At 300 K, Ba3N2 has an ML-estimated formation enthalpy of -0.67 eV/atom.
IIRC the ML-estimated bulk modulus B of CoLaS3 is around 53 GPa.
If I recall correctly, Zn3MnTa2O9 has an ML-estimated bulk modulus of 165 gigapascals.
Datasheet — Rb2Sn(PSe3)2
ML-estimated band-gap energy ........ 2.21 electron volts